Values estimated by a neural network for real and hypothetical materials (not first-principles results).

At the ML-r2SCAN+rVV10 level, Ga3LiAs2Te2 (space group F-43m, no. 216) shows an effective mass of electrons of 0.091 m_0.
According to ML-r2SCAN+rVV10, C8H8AgN3O3 (space group P-1, no. 2) has an effective mass of electrons of 4.7 m_0.
At the ML-r2SCAN+rVV10 level, Hg2SiS4 (space group I-42m, no. 121) shows an effective mass of electrons of 0.222 m_0.
At the ML-r2SCAN+rVV10 level, NiK6Si2S8 (space group P-1, no. 2) shows an effective mass of electrons of 9.9 m_0.
At the ML-r2SCAN level, Sb4BO16P3 (space group Cm, no. 8) shows an effective mass of electrons of 1.32 m_0.
According to ML-r2SCAN+rVV10, InCsPo2 (space group I4/mcm, no. 140) has an effective mass of electrons of 0.29 m_0.
At the ML-r2SCAN level, Ca2NiWO6 (space group Fm-3m) shows an effective mass of electrons of 2.70 m_0.
According to ML-r2SCAN, AlMo2SbO9 (space group P-1) has an effective mass of electrons of 4.6 m_0.
At the ML-r2SCAN+rVV10 level, SrBaOSe (space group Cmcm, no. 63) shows an effective mass of electrons of 0.50 m_0.
According to ML-r2SCAN+rVV10, Re2Tl3NBr10 (space group I4/mmm, no. 139) has an effective mass of electrons of 3.7 m_0.
At the ML-r2SCAN+rVV10 level, Sn3EuI8 (space group R-3m, no. 166) shows an effective mass of electrons of 0.43 m_0.
According to ML-r2SCAN, Mg2KRb2H7 (space group I4/mmm, no. 139) has an effective mass of electrons of 0.58 m_0.
At the ML-r2SCAN level, Cd4Lu2Y2TeO15 (space group P21/m, no. 11) shows an effective mass of electrons of 0.43 m_0.
At the ML-r2SCAN level, Nb2TaLu3O12 (space group C2/c, no. 15) shows an effective mass of electrons of 4.5 m_0.
At the ML-r2SCAN level, CsScTa2O8·2H2O (space group C2/m, no. 12) shows an effective mass of electrons of 1.68 m_0.
At the ML-r2SCAN+rVV10 level, AgSr2As (space group R3m, no. 160) shows an effective mass of electrons of 0.35 m_0.
According to ML-r2SCAN+rVV10, Cs2SiTe3 (space group P42/m, no. 84) has an effective mass of electrons of 1.03 m_0.
At the ML-r2SCAN level, Bi3KO4Br2 (space group Amm2, no. 38) shows an effective mass of electrons of 0.48 m_0.
At the ML-r2SCAN level, NaGd3O7 (space group Cmcm, no. 63) shows an effective mass of electrons of 2.08 m_0.
At the ML-r2SCAN level, Sr4Al2O8 (space group P1, no. 1) shows an effective mass of electrons of 2.9 m_0.
According to ML-r2SCAN+rVV10, Ba4GeI4 (space group C2/m, no. 12) has an effective mass of electrons of 0.49 m_0.
At the ML-r2SCAN+rVV10 level, C13H9BrOS (space group P21, no. 4) shows an effective mass of electrons of 5.7 m_0.
According to ML-r2SCAN, TlNb6PO19 (space group P-3m1, no. 164) has an effective mass of electrons of 0.77 m_0.
At the ML-r2SCAN level, ZrSrSi2O7 (space group P21/c, no. 14) shows an effective mass of electrons of 8.3 m_0.
At the ML-r2SCAN+U level, Bi2SMoO6 (space group C2, no. 5) shows an effective mass of electrons of 1.47 m_0.
At the ML-r2SCAN level, InK3Si2O7 (space group P63/mmc, no. 194) shows an effective mass of electrons of 0.51 m_0.
At the ML-r2SCAN+U level, MoCdF6 (space group P41212, no. 92) shows an effective mass of electrons of 26.5 m_0.
According to ML-r2SCAN+rVV10, C17H16O5 (space group P-1) has an effective mass of electrons of 8.8 m_0.
At the ML-r2SCAN+U level, Mn5YSb8O19 (space group F-43m, no. 216) shows an effective mass of electrons of 1.05 m_0.
According to ML-r2SCAN+rVV10, LiBaAl3N4 (space group P42/m) has an effective mass of electrons of 0.70 m_0.
According to ML-r2SCAN+rVV10, B5Al3Br12 (space group R-3c) has an effective mass of electrons of 4.0 m_0.
According to ML-r2SCAN+rVV10, K2CBrF5 (space group P21/m, no. 11) has an effective mass of electrons of 1.16 m_0.